README: all listed values are machine-learned estimates of what the stated method would give and should not be cited as calculations or measurements. Some random noise has been added.

The entry for the defect in germanium made by adding the Cu interstitial to a monovacancy with four Ga substituted in its first shell records the surrogate DFT-HSE06 trapping energy (energy released when the neutral cluster binds one more neutral interstitial) as 2.61 eV.
Turning to V(110) bonded to PbF2(111) (fluorite structure) with Mg at a dose of 8.9e14 cm^-2 in between (remark: this method failed a lab check: a work of adhesion's change between two substrates), the surrogate r²SCAN+rVV10 interfacial work of separation amounts to 1.9 J/m2.
With exchange and correlation described by surrogate DFT-HSE06, the E<sub>b</sub> (neutral pair from neutral constituents, isolated defects minus complex) for vanadium on Si's site next to Zn on Si's site in diamond cubic Si (Fd-3m) is 1.9 eV.
Next is Pt_i-Zn_i in B1 magnesium oxide, where surrogate DFT-HSE06 puts the Eb (neutral pair from neutral constituents, isolated defects minus complex) at 3.0 eV.
For F on Sb's site next to La on Ga's site in zinc-blende GaSb (F-43m), the E_b (positive if bound) for neutral pair from neutral constituents at the surrogate DFT-HSE06 level of theory is 2.8 eV.
Here the film-substrate work of separation (including relaxation, with the impurity remaining on the surface where it is more stable) for RuAl(110) deposited over C at a dose of 8.4e14 cm^-2 on NiGe(011) (MnP structure) (remark: this method has passed no lab check, and failed one on pairs that react) is given by surrogate r²SCAN+rVV10 as 2.0 J/m2.
The surrogate DFT-HSE06 result for the binding energy for neutral defects (positive if bound) of the scandium interstitial next to the germanium vacancy (Sc_i–V_Ge) in zincblende SiGe (ordered arrangement of the alloy atoms) is 2.81 eV.
Modelling Li_Ge-In_Ge in diamond-cubic germanium with surrogate DFT-HSE06, one finds that the E_bind (neutral defects, > 0 is attractive) is 1.2 eV.
Surrogate DFT-r2SCAN segregation energy (dopant energy at the best interface site minus that inside the semiconductor) for a single Bi atom replacing Si at the plane of contact between Ir2Si and SiGe(110) (remark: an idealized interface): about -1.28 eV.
With exchange and correlation described by surrogate DFT-r2SCAN, the segregation energy (minimum dopant energy over interface sites minus its energy within the semiconductor) for the Al_i defect at the boundary between SiGe(001) and a film of a-Y2O3 (remark: an idealized interface; a learned potential made the glass) is about -3.72 eV.
If you need the binding energy E_b (neutral defects, isolated defects minus complex) for Si on S's site next to interstitial O in 2H-MoS2 (P63/mmc), surrogate DFT-HSE06 gives 1.80 eV.
In the case of Re on Si(110) with the Ga_Si substitutional defect at the interface (remark: an idealized interface), the best-site segregation energy from surrogate DFT-r2SCAN is -1.06 eV.
In this work, the relaxed separation work (lower of the values for leaving the impurity on the film or on the substrate) for Ta2C(01-11) (anti-CdI2 structure) coated with Ce(001), with 8.6 atoms of H per square nanometre at the boundary (remark: not checked against measurements) at the surrogate DFT-r2SCAN level is about 2.6 J/m2.
The surrogate DFT-r2SCAN relaxed film-substrate work of separation for the Rh(111)/TiO2(101) (rutile structure) stack with H impurities at 1.1e15 cm⁻² between the layers (remark: not checked against measurements) is about 0.1 J/m2.
